Estimated by a model fitted to DFT

{"formula": "BiNbO4 (010)/Na2Te (111)", "xc": "ML-predicted r2SCAN+rVV10", "work per unit area to separate the interface into two free surfaces [J/m²]": 0.82}
{"formula": "ZrTe2 (0001)/NbAs (001)", "xc": "ML-predicted r2SCAN+rVV10", "work per unit area to separate the interface into two free surfaces [J/m²]": 2.02}
{"formula": "CaO (100)/YTaO4 (11-1)", "xc": "ML-predicted r2SCAN+rVV10", "work per unit area to separate the interface into two free surfaces [J/m²]": 1.14}
{"formula": "Ti2O (0001)/Cu2CdSnTe4 (101)", "xc": "ML-predicted r2SCAN+rVV10", "remark": "this method failed a lab check: work of separation", "work per unit area to separate the interface into two free surfaces [J/m²]": 2.73}
{"formula": "Ag2SO4 (011)/Cu3TaSe4 (110)", "xc": "ML-predicted r2SCAN+rVV10", "work per unit area to separate the interface into two free surfaces [J/m²]": 0.9}
{"formula": "Pt (100)/SrY2O4 (001)", "xc": "ML-predicted r2SCAN+rVV10", "remark": "this method failed a lab check: work of separation", "work per unit area to separate the interface into two free surfaces [J/m²]": 1.77}
{"formula": "Pm-3m HoTl(111) on P-3m1 CaCd2As2(0001)", "xc": "ML-predicted r2SCAN+rVV10", "remark": "this method failed a lab check: work of separation", "work per unit area to separate the interface into two free surfaces [J/m²]": 1.58}
{"formula": "P-43m Cu3TaTe4(110) on Fm-3m KBr(110)", "xc": "ML-predicted r2SCAN+rVV10", "work per unit area to separate the interface into two free surfaces [J/m²]": 0.45}